To the reader: each result here is what a machine-learned model estimates the named functional would give, not a calculation or measurement. Some random noise has been added.

Based on surrogate HSE06, the interstitial detachment energy (cost of moving the added interstitial far from the cluster, all species neutral) for one Fe atom in an interstitial position trapped by a monovacancy with three Sb substituted in its first shell in silicon is estimated at 2.1 eV.
If surrogate HSE06 is used for one Cu atom in an interstitial position with the Nb interstitial as its nearest neighbour in germanium, the resulting binding energy (separated minus paired, all defects neutral) is 0.70 eV.
Our surrogate HSE06 estimate of the defect-pair binding energy for SiGe, ordered as zinc blende (the real alloy is random) with one Sc atom in place of a host Ge atom sitting right next to Sc at a site normally held by Si (remark: all defects neutral) is 2.0 eV.
With exchange and correlation described by surrogate HSE06, the interstitial binding energy (relative to the existing neutral cluster and a distant neutral interstitial, positive if bound) for the In2V cluster in silicon after capturing interstitial Mo is about 1.98 eV.
Estimated pair binding energy (energy of the isolated neutral defects minus that of the neutral pair) for the Mg_Si substitutional defect adjacent to a single Cr interstitial in SiGe, ordered as zinc blende (the real alloy is random) (surrogate HSE06): 1.6 eV.
Going by surrogate HSE06, the neutral binding energy (referenced to the two isolated neutral defects, positive if pairing is favoured) for the nearest-neighbour configuration of S occupying one Si site and the Ag-on-Si substitution in SiGe, ordered as zinc blende (the real alloy is random) should be about 1.4 eV.
Turning to germanium containing Co on the Ge sublattice and substitutional Fe on the Ge site as nearest neighbours (remark: all defects neutral), the surrogate HSE06 pair binding energy amounts to 0.65 eV.
Using surrogate HSE06, we find that the sequential binding energy (energy with which the preformed neutral cluster holds one further neutral interstitial) for one Ag atom in an interstitial position attached to a complex of one vacancy and four Ge on adjoining lattice sites in silicon is 4.0 eV.
We consider a defect pair in Ge with a substitutional Nb atom next to Bi on the Ge sublattice (remark: all defects neutral), for which the surrogate HSE06 defect-defect binding energy is 1.2 eV.
The surrogate HSE06 functional places the vacancy-dopant cluster binding energy (amount by which the neutral cluster lies below all its isolated neutral parts) for the vacancy-centred C2As2V cluster in Si at 4.7 eV.
Here the pair binding energy (energy of the isolated neutral defects minus that of the neutral pair) for a pair of adjacent defects in silicon comprising substitutional Te and Ga on the Si sublattice is given by surrogate HSE06 as 2.10 eV.
For the Mg_Ge substitutional defect as a nearest neighbour of an interstitial Fe atom in SiGe, the neutral-state binding energy expected from surrogate HSE06 is about 2.1 eV.
System: the nearest-neighbour configuration of a monovacancy and the Cd-on-Ge substitution in germanium; functional: surrogate HSE06; neutral complex binding energy: 1.7 eV.
Surrogate HSE06 predicts the pairing energy (isolated neutral defects minus neutral pair, positive if bound) for a defect pair in germanium with one Zr atom in place of a host Ge atom next to O at an interstitial site to be 1.9 eV.
As for Ge containing a single Au interstitial attached to a dopant-vacancy complex of composition Al2V (remark: all defects neutral), the binding energy of the added interstitial with surrogate HSE06 comes out at 4.49 eV.
Note that the surrogate HSE06 binding energy (drop in energy from two distant neutral defects to one neutral pair) for SiGe (F-43m) containing a single Na atom replacing Si and the Be_Ge substitutional defect as nearest neighbours is 1.7 eV.
With the surrogate HSE06 functional, the defect binding energy (pair and separate parts all uncharged, positive means bound) for a single N interstitial paired with the Be-on-Ge substitution at nearest-neighbour distance in SiGe works out to 2.0 eV.
For substitutional Sb and Ge on the Si sublattice on neighbouring sites in silicon, surrogate HSE06 gives the complex binding energy (sum of the two neutral formation energies minus that of the neutral pair) as 0.3 eV.
